ML estimates for materials that may not exist (not first-principles results)

At the ML-DFT-r2SCAN level, MgRhCuAu (space group F-43m, No. 216) shows a ħω_p of 5.40 eV.

At the ML-DFT-r2SCAN level, Sm2Pt2In (space group P4/mbm, No. 127) shows a ħω_p of 4.01 eV.

At the ML-DFT-r2SCAN level, Yb7Ga5Ge8 (space group C2/m, No. 12) shows a ħω_p of 1.78 eV.

At the ML-DFT-r2SCAN level, ScCaIn6 (space group P3m1, No. 156) shows a ħω_p of 4.88 eV.

According to ML-r²SCAN+rVV10, Zr4Ta2Cr3Pd3Se21 (space group Cmcm, No. 63) has a ħω_p of 1.15 eV.

At the ML-DFT-r2SCAN level, La3Sr3Lu8 (space group Immm) shows a ħω_p of 1.72 eV.

According to ML-DFT-r2SCAN, Rh3IrSi4 (space group R32, No. 155) has a ħω_p of 2.82 eV.

At the ML-DFT-r2SCAN level, Ca3Al7Fe2 (space group R-3m, No. 166) shows a ħω_p of 2.70 eV.

At the ML-DFT-r2SCAN level, Pt2ZnAl (space group Amm2, No. 38) shows a ħω_p of 6.64 eV.

According to ML-DFT-r2SCAN, Ti5C4H (space group P3m1, No. 156) has a ħω_p of 3.02 eV.

According to ML-DFT-r2SCAN, Pt8SiB2 (space group C2/m, No. 12) has a ħω_p of 4.46 eV.

According to ML-DFT-r2SCAN, Zr2Sc4In3Hg3 (space group P-6) has a ħω_p of 2.36 eV.